These calculated values have been blurred a little, so none is exact.

We report the approximate DFT-HSE06 (-1/-2) thermodynamic transition level below the conduction band edge for the complex formed by substitutional carbon on the nitrogen site and a nitrogen vacancy in h-BN (P6₃/mmc) (remark: C_N–v_N(-1) has rearranged away from the named sites; at or just beyond a band edge in HSE06) as about 0.18 eV.
The approximate DFT-HSE06 functional places the donor ionization energy (+1/0) for the complex formed by substitutional zinc on the aluminum site and substitutional zinc on the aluminum site in AlN at about 5.6 eV.
Method: approximate DFT-HSE06; property: (+3/+2) thermodynamic transition level below the conduction band edge; structure: the complex formed by an arsenic antisite on the gallium site and substitutional tin on the gallium site in GaAs; value: about 1.17 eV.
Note that the approximate DFT-HSE06 (-1/-2) thermodynamic transition level below the conduction band edge for the complex formed by substitutional sulfur on the arsenic site and a gallium vacancy in GaAs is 0.89 eV.
With the approximate DFT-HSE06 functional, the donor ionization energy (+1/0) for the complex formed by substitutional titanium on the aluminum site and substitutional zirconium on the aluminum site in AlN works out to 1.4 eV.
